Surrogate-model predictions

Q: What does ML-estimated HSE06 give for a complex of a Be atom at an interstitial site and interstitial Na in 4H-SiC?
A: The binding energy at E_F = the conduction band's bottom is 0.43 eV.